Estimated by a model fitted to DFT

crystal	symmetry	case	theory	result
α-Al2O3	-	Na_{Al}–Zr_{Al}	ML-predicted HSE06	complex binding energy for n-type limit, EF = Ec (energy cost of separating the pair) -0.44 eV
m-HfO2	-	Mn_{Hf}–O_{i}	ML-predicted HSE06	complex binding energy for Mn_{Hf}^• + O_{i}^•• -> (Mn_{Hf}-O_{i})^••• (energy cost of separating the pair) -0.11 eV
4H-SiC	P63mc	Cr on Si's site next to Mg on C's site	ML-estimated HSE06	complex binding energy for p-type limit, EF = Ev (energy cost of separating the pair) 0.97 eV
monoclinic Ga2O3	-	Cd_{Ga}–Hf_{Ga}	estimated HSE06	complex binding energy for Cd_{Ga}′ + Hf_{Ga}^• -> (Cd_{Ga}-Hf_{Ga})^× (energy cost of separating the pair) 0.53 eV
monoclinic ZrO2	P2_1/c, No. 14	B_{Zr}–Mn_{i}	ML-estimated HSE06	complex binding energy for n-type limit, EF = Ec (energy cost of separating the pair) 1.21 eV
diamond cubic Si	Fd-3m, No. 227	Cu_{i}–Li_{i}	estimated HSE06	complex binding energy for Cu_{i}^× + Li_{i}^• -> (Cu_{i}-Li_{i})^• (energy cost of separating the pair) 0.2 eV